compound & symmetry & system & functional & remark & result \\
\hline
triclinic C$_{8}$H$_{11}$NO$_{7}$ & P$\bar{1}$ & - & ML-r2SCAN+rVV10 & - & hole effective mass 9 mₑ \\
monoclinic SrReN$_{3}$ & C2/c & - & ML-r2SCAN & - & bulk modulus 55 GPa \\
68.4TiO$_{2}$-31.6Y$_{2}$O$_{3}$ glass (mol%) & - & - & ML-r2SCAN+rVV10 & a learned potential made the glass & mass density (ρ) 4.6 g/cm3 \\
VZn$_{3}$/β-Ga$_{2}$O$_{3}$($\bar{2}$01) contact & - & - & ML-r2SCAN & - & specific interfacial energy 0.9 J/m^2 \\
tetragonal CaZn$_{3}$Al$_{4}$ & P4/mmm & pair of Zn_Ca and Ca_Zn antisite defects, charge: 0 & ML-r2SCAN & - & antisite pair formation energy (nearby sites) 2.5 eV \\
bilayer PdOI2 & - & - & ML-r2SCAN+rVV10 & this method failed a lab check & work of adhesion (W$_{ad}$) 0.30 J/m^2 \\
two-layer VMn$_{2}$Te$_{3}$ slab & - & - & ML-r2SCAN+rVV10 & this method failed a lab check & work of adhesion (W$_{ad}$) 0.32 J/m^2 \\
CsF(110) (Fm$\bar{3}$m)/C(111) (Fd$\bar{3}$m) interface & - & - & ML-r2SCAN+rVV10 & this method failed a lab check & ideal work of separation (W$_{sep}$) 0.5 J/m^2 \\
Cd$_{0.25}$Mg$_{0.75}$S$_{0.5625}$Te$_{0.4375}$/Ga$_{0.5}$In$_{0.5}$As, pseudomorphic on InAs(001) & - & - & ML-HSE06 + SOC & this method failed a lab check & valence band step from In$_{0.5}$Ga$_{0.5}$As to Cd$_{0.25}$Mg$_{0.75}$S$_{0.5625}$Te$_{0.4375}$ -1.0 eV \\
Zr3ZnIn2 & P4/mmm & - & ML-HSE06 & - & estimated energy band gap 0.0 eV \\
crystalline MoAlC2 on amorphous HfO2 with 7 O/nm² between them & - & - & ML-r2SCAN & a learned potential made the glass & rigid work of separation 3.2 J/m^2 \\
orthorhombic BaSiN$_{2}$ & Cmce & carbon at the nitrogen position, in the growth that favours it most & ML-r2SCAN with HSE06 band edges & further charges may be stable & E$_{form}$ (E$_{F}$ at midgap) 1.1 eV \\
tetragonal CaPd$_{2}$Ru$_{2}$ & I4/mmm & neutral calcium vacancy, Ca-rich & ML-r2SCAN & - & formation energy 3.6 eV \\
monoclinic RbDyCl$_{4}$ & C2/c & - & ML-HSE06 & 4f levels left out & estimated energy band gap 6.2 eV \\
trigonal Ti$_{2}$Sn$_{4}$Ge$_{2}$Pd$_{2}$W$_{7}$ & P$\bar{3}$m1 & - & ML-r2SCAN & - & estimated energy band gap 0.0 eV \\
orthorhombic CsPbTiTaO$_{6}$ & Aem2 & (1 2 0)-oriented surface & ML-r2SCAN & - & ionization energy 5.3 eV \\